formula	space group	theory	conduction-band effective mass [m_e]
K$_{2}$Bi$_{3}$V$_{2}$O$_{8}$(CO$_{3}$)	P6$_{3}$/m, no. 176	ML-r2SCAN+U	4
Ra$_{2}$NdUO$_{6}$	P2$_{1}$, no. 4	ML-r2SCAN+U	4
Be2SiTe3Se	R-3	ML-r2SCAN	0.5
RbTi$_{2}$Cl$_{6}$	C2/m, no. 12	ML-r2SCAN+U+rVV10	7
BaLaF5	P21/c	ML-r2SCAN	38
NaBi$_{3}$O$_{4}$Cl$_{2}$	Amm2, no. 38	ML-r2SCAN	0.5
C$_{9}$H$_{15}$ClN$_{2}$O$_{3}$	P2$_{1}$, no. 4	ML-r2SCAN+rVV10	8
VIn$_{7}$Ag$_{8}$Sn$_{8}$S$_{32}$	P$\bar{1}$, no. 2	ML-r2SCAN+rVV10, without spin-orbit coupling, over all directions	0.4
GaAlSi2C2N2	Pm	ML-r2SCAN, without spin-orbit coupling, over all directions	0.4
LiZnPS$_{4}$	I$\bar{4}$, no. 82	ML-r2SCAN	1.3
SrSb$_{2}$O$_{4}$	C2/m, no. 12	ML-r2SCAN+rVV10	1.0
Ca$_{2}$GeSe$_{4}$	P2$_{1}$, no. 4	ML-r2SCAN+rVV10	0.8
Sr$_{6}$InI$_{9}$Cl$_{4}$	R$\bar{3}$m, no. 166	ML-r2SCAN+rVV10	1.0
Ag2TcF6	P-1	ML-r2SCAN+U+rVV10	6
Rb2KAgO2	Ibam	ML-r2SCAN	0.6
LiAg$_{2}$AlBr$_{6}$	Fm$\bar{3}$m, no. 225	ML-r2SCAN	0.3
ScAlTiO5	Pbca	ML-HSE06 with spin-orbit coupling where it matters	2.3
C$_{6}$H$_{8}$ClNO$_{2}$	P$\bar{1}$, no. 2	ML-r2SCAN+rVV10	6
Sc$_{3}$TaO$_{7}$	C222$_{1}$, no. 20	ML-r2SCAN	1.8
Ge10H11ClO3	Cc	ML-r2SCAN+rVV10	1.5
MgCdSSe	I4/mmm, no. 139	ML-r2SCAN+rVV10	0.22
ordered Rb$_{1.5}$Li$_{0.5}$S	Ibam, no. 72	ML-r2SCAN+rVV10	0.3
Ag2CuBiF7	Pnma	ML-r2SCAN+U	20
RbKRhF6	P31m	ML-r2SCAN	23